Machine-learning estimates:

[an ML model of a learned potential] amorphous Si42Y34Ta24 oxide: mass per unit volume = 4.7 g/cc
[an ML model of a learned potential] amorphous S17Se83: mass per unit volume = 3.7 g/cc
[an ML model of a learned potential] amorphous Si47Ta47Sc6 oxynitride with 10% N: mass per unit volume = 4.7 g/cc
[an ML model of a learned potential] amorphous Ti65Te35 oxide: mass per unit volume = 4.4 g/cc
[an ML model of a learned potential] melt-quenched amorphous Si0.7Sc0.3O1.61N0.16: mass per unit volume = 2.7 g/cc
[an ML model of a learned potential] melt-quenched amorphous Si0.49Al0.31Ta0.2O1.41N0.35: mass per unit volume = 3.8 g/cc
[an ML model of a learned potential] amorphous Si60Al25Y15 oxynitride with 20% N: mass per unit volume = 3.0 g/cc
[an ML model of a learned potential] melt-quenched amorphous SiO2-Al2O3-Y2O3 (molar ratio 71.8:17.9:10.3): mass per unit volume = 2.8 g/cc
[an ML model of a learned potential] amorphous Si23Se77: mass per unit volume = 3.4 g/cc
[an ML model of a learned potential] melt-quenched amorphous Sc2O3-SiO2-Y2O3 (molar ratio 41.4:49.6:9): mass per unit volume = 3.5 g/cc
[an ML model of a learned potential] melt-quenched amorphous Si0.62La0.34Ti0.04O1.54N0.19: mass per unit volume = 4.0 g/cc
[an ML model of a learned potential] melt-quenched amorphous Te30S26Ge24Sb20: mass per unit volume = 4.8 g/cc
[an ML model of a learned potential] melt-quenched amorphous Se64As13S9Ga8Ge6: mass per unit volume = 4.1 g/cc
[an ML model of a learned potential] melt-quenched amorphous Te42As31Sb12Se9Ge6: mass per unit volume = 5.3 g/cc
[an ML model of a learned potential] melt-quenched amorphous Se45Sb39Si12S4: mass per unit volume = 4.6 g/cc
[an ML model of a learned potential] melt-quenched amorphous Te50Sb34Ge16: mass per unit volume = 5.9 g/cc
[an ML model of a learned potential] melt-quenched amorphous SiO2-La2O3-Al2O3 (molar ratio 71.8:17.9:10.3): mass per unit volume = 3.6 g/cc
[an ML model of a learned potential] melt-quenched amorphous GeO2-MgO-Y2O3-TiO2 (molar ratio 58.6:24.3:10.5:6.6): mass per unit volume = 4.0 g/cc
[an ML model of a learned potential] amorphous Al39Ti32Si29 oxide: mass per unit volume = 3.0 g/cc
[an ML model of a learned potential] melt-quenched amorphous Te70Si21As9: mass per unit volume = 4.7 g/cc
[an ML model of a learned potential] melt-quenched amorphous Se56Ga20S13Ge11: mass per unit volume = 4.1 g/cc
[an ML model of a learned potential] melt-quenched amorphous Se65Ga17Si12As6: mass per unit volume = 4.0 g/cc
[an ML model of a learned potential] melt-quenched amorphous Al2O3-Ta2O5-GeO2 (molar ratio 37.1:24.2:38.7): mass per unit volume = 4.6 g/cc
[an ML model of a learned potential] melt-quenched amorphous Si0.7Al0.3O1.19N0.44: mass per unit volume = 2.6 g/cc